Neural-network predictions

C22H4F8O2 in P-1 / ML-HSE06 / estimated minimum vertical gap between the valence and conduction bands: 2.58 eV